Compound & Space group & Method & Bulk modulus B [GPa] \\
\hline
Ge$_4$La$_2$Rh$_3$Y & P-4m2, No. 115 & ML-r²SCAN & 110 \\